Neural-network predictions for materials that may not exist (not first-principles results).

Compound	Space group	System	Theory	Remark	Result
Na3Al13S21	Cm	-	ML-HSE	-	predicted band-gap energy 3.33 eV
P21/c La2SiO5 (010) covered by Cmce Ga (001)	-	-	ML-r²SCAN+rVV10 with HSE06 band edges	this method failed a lab check	n-type barrier height 2.32 eV
Na3AcBi2Se6 (sodium actinium bismuth selenide)	P-4	Ac_Bi center	ML-r²SCAN+rVV10 with HSE06 band edges	further charges may be stable	ε(+/0) − Ev 0.14 eV
InSb3Te6	P21/m	-	ML-HSE06+D3	-	predicted band-gap energy 0.13 eV
Ga	Fm-3m	dilute Ba solute	ML-r²SCAN	-	enthalpy of solution from the pure element 1.36 eV
FeHf2O10P2	P21/c	interchange of one Fe atom and one Hf atom, charge: 0	ML-r²SCAN+U	-	total energy change on exchanging the positions of two nearby atoms 1.81 eV
TiN (100)/ML PdS2 contact	-	-	ML-r²SCAN+rVV10 with HSE06 band edges	this method failed a lab check	n-type barrier height 0.55 eV
Mg2Y on AlGaN2(0001)	-	-	ML-r²SCAN with HSE06 band edges	this method failed a lab check	n-type barrier height 1.03 eV